Surrogate-model predictions

| compound | symmetry | system | functional | result |
|---|---|---|---|---|
| silicon | - | nearest-neighbor pair of a Co_i interstitial and Pd replacing a Si atom | ML-estimated HSE06 | binding energy (positive if they attract) (Pd_Si(0) + Co_i(+1) → Pd_Si–Co_i(+1)) 0.6 eV |
| 4H-SiC | - | Ag on C's site next to Be on Si's site | estimated HSE06 | binding energy (attraction positive) for Ag_C(+2) + Be_Si(0) + h⁺ → Ag_C–Be_Si(+3) 3.41 eV |
| rutile SnO2 | - | nearest-neighbor pair of interstitial Na and an In atom occupying a Sn site | ML-estimated HSE06 | binding energy evaluated at the conduction band's bottom 0.59 eV |
| zinc-blende GaP | F-43m | Cl_P-O_P pair | estimated HSE06 | binding energy of the pair in charge state +1 1.31 eV |
| Hf0.5Zr0.5O2 in hafnia's polar orthorhombic form, with Hf and Zr in alternate (001) planes | - | oxygen atom at an interstitial site beside a zirconium vacancy | estimated HSE06 | association energy for v_Zr(-4) + O_i(0) → v_Zr–O_i(-4) 1.28 eV |
| wurtzite GaN | - | P occupying one Ga site paired with C at a site normally held by Ga at nearest-neighbour distance | estimated HSE06 | binding energy (positive if they attract) (C_Ga(+1) + P_Ga(+2) → C_Ga–P_Ga(+3)) 0.07 eV |
| monoclinic HfO2 | - | 1NN complex of N at a site normally held by O with Li on the Hf sublattice | estimated HSE06 | pair binding energy for a Fermi level at the conduction band's bottom -1.05 eV |
| cubic GaAs | - | P on Ga's site next to P on Ga's site | ML-HSE06 | Fermi-level-dependent binding energy at mid-gap 0.28 eV |
| HfSiO4 | I41/amd | one O atom in place of a host Si atom directly beside a single Zn atom replacing Hf | ML-HSE06 | charge-neutral pair binding energy 2.81 eV |
| InGaZnO4 | P2/m | Y on Ga's site next to Zn on O's site, an ordered alloy | ML-HSE06 | binding energy (positive if they attract) (Y_Ga(0) + Zn_O(-2) → Y_Ga–Zn_O(-2)) 0.13 eV |
| cubic Sc2O3 | Ia-3 | Zr_Sc substitutional defect with a single Nb atom replacing Sc as its nearest neighbour | ML-estimated HSE06 | binding energy (positive if they attract) (Nb_Sc(0) + Zr_Sc(-1) → Nb_Sc–Zr_Sc(-1)) 0.48 eV |
| Si2N2O | Cmc21 | Li substituting for Si as a nearest neighbour of the F-on-O substitution | estimated HSE06 | binding energy (attraction positive) for F_O(+1) + Li_Si(-3) → F_O–Li_Si(-2) 4.13 eV |
| α-Al2O3 | - | Ta substituting for Al next to a Ta_Al substitution | surrogate HSE06 | complex binding energy, Ta_Al(0) + Ta_Al(+1) → Ta_Al–Ta_Al(+1) 1.61 eV |
| C-type Y2O3 | - | nearest-neighbor pair of Ti in place of one Y atom and Ca in place of one Y atom | estimated HSE06 | binding energy (positive if they attract) (Ca_Y(0) + Ti_Y(+1) → Ca_Y–Ti_Y(+1)) 0.44 eV |
| rock-salt MgO | - | C_Mg-Na_Mg complex | surrogate HSE06 | binding energy with the Fermi level at mid-gap 1.29 eV |
| zinc-blende GaSb | F-43m | complex of F substituting for Sb and interstitial Cr at nearest-neighbour separation | estimated HSE06 | binding energy (Fermi level at the valence band's top) 0.4 eV |
| bixbyite In2O3 | - | As on O's site next to Y on In's site | ML-HSE06 | association energy for As_O(+5) + Y_In(0) → As_O–Y_In(+5) 0.13 eV |
| wurtzite AlN | P63mc | nearest-neighbour configuration of the O interstitial and an interstitial Mn atom | estimated HSE06 | binding energy associated with Mn_i(+1) + O_i(-2) → Mn_i–O_i(-1) 1.95 eV |
| molybdenite (MoS2) | P63/mmc | Ba occupying one Mo site with an interstitial H atom as its nearest neighbour | ML-HSE06 | binding energy of the -1 complex 1.45 eV |
| bulk 2H-WSe2 | - | Mg_W substitutional defect immediately neighbouring the Zn_W substitutional defect | surrogate HSE06 | binding energy of the neutral pair 1.2 eV |
| monoclinic ZrO2 | P21/c | first-neighbour pair formed by substitutional Ca on the Zr site and a single P atom replacing O | estimated HSE06 | binding energy at E_F = the host's own trapped hole's level 0.98 eV |
| beta-Si3N4 | P63/m | nearest-neighbor pair of a Mn_i interstitial and Te on the N site | ML-predicted HSE06 | complex binding energy, Te_N(-1) + Mn_i(-1) → Te_N–Mn_i(-2) 0.35 eV |
| α-quartz SiO2 | - | nearest-neighbour pair of the Ca_Si substitutional defect and Cu at an interstitial site | ML-estimated HSE06 | binding energy (positive if they attract) (Ca_Si(-1) + Cu_i(+1) → Ca_Si–Cu_i(0)) 2.72 eV |
| rhombohedral LaAlO3 | - | interstitial Co beside a Sr_La substitution | estimated HSE06 | binding energy with pair and constituents neutral 4.5 eV |